PtSn₄ on top of Ge(111)
functional: ML-r²SCAN
specific interfacial energy: 0.56 J/m²

R-3m RbHoS2(11-20) on F-43m GaAs(110)
functional: ML-r2SCAN+rVV10 with HSE06 band edges
remark: 4f levels left out
E_v(RbHoS₂) - E_v(GaAs): -1.49 eV

Ga₄TiO₈ in C2/m, monoclinic, N-for-O substitution (N_O)
functional: ML-r2SCAN with HSE06 band edges
remark: further charges may be stable
acceptor level (0/−1) above E_v: 1.59 eV

HoTaO₄ in C2/c, monoclinic, C-for-O substitution (C_O), growth conditions giving the lowest defect formation energy
functional: ML-r2SCAN with HSE06 band edges
remark: further charges may be stable
formation energy for E_F in the middle of the band gap: 3.70 eV